Learned estimates of DFT results for real and hypothetical materials

[ML-r2SCAN] CaCuIn3 (Pnma): plasma frequency = 4.27 eV